Surrogate-model predictions

ZrTe(10-10) [P-6m2]/CaSnO<sub>3</sub>(010) [Pnma] | surrogate r2SCAN+rVV10 (remark: this method failed a lab check: work of separation) | W<sub>sep</sub>: 0.5 J m-2
Yb(100) [Fm-3m]/ThRh<sub>3</sub>(110) [Pm-3m] | surrogate r2SCAN+rVV10 | W<sub>sep</sub>: 3.2 J m-2
TbMg(110) [Pm-3m]/Zn<sub>2</sub>PN<sub>3</sub>(100) [Cmc2<sub>1</sub>] | surrogate r2SCAN+rVV10 (remark: this method failed a lab check: work of separation) | W<sub>sep</sub>: 2.3 J m-2
AlGaN<sub>2</sub>(010) [Pmc2<sub>1</sub>] [wurtzite (10-10)]/Sr<sub>2</sub>Si(100) [Pnma] | surrogate r2SCAN+rVV10 | W<sub>sep</sub>: 1.5 J m-2
Tl(0001) on ZnF2(110) (rutile structure) | surrogate r2SCAN+rVV10 (remark: this method failed a lab check: a work of adhesion's change between two substrates) | W<sub>sep</sub>: 0.5 J m-2
Fe(110)/Na<sub>2</sub>O(110) | surrogate r2SCAN+rVV10 (remark: this method failed a lab check: a work of adhesion's change between two substrates) | W<sub>sep</sub>: 1.4 J m-2
ScTe(10-11) [P6<sub>3</sub>/mmc]/Ni<sub>3</sub>C(11-23) [R-3c] | surrogate r2SCAN+rVV10 | W<sub>sep</sub>: 3.1 J m-2
MgAu(111) [Pm-3m]/AuZn(100) [Pm-3m] | surrogate r2SCAN+rVV10 | W<sub>sep</sub>: 2.2 J m-2
R-3m Ti5Al2C3(0001) on Pnma YAlO3(110) | surrogate r2SCAN+rVV10 (remark: this method failed a lab check: work of separation) | W<sub>sep</sub>: 2.5 J m-2
BiOCl(001) [P4/nmm]/CaF<sub>2</sub>(111) [Fm-3m] | surrogate r2SCAN+rVV10 | W<sub>sep</sub>: 0.2 J m-2
Fm-3m Rh2P(111) on Fm-3m Al(111) | surrogate r2SCAN+rVV10 | W<sub>sep</sub>: 3 J m-2
NbGa<sub>3</sub>(001) [I4/mmm]/CuBSe<sub>2</sub>(110) [I-42d] | surrogate r2SCAN+rVV10 (remark: this method failed a lab check: work of separation) | W<sub>sep</sub>: 0.9 J m-2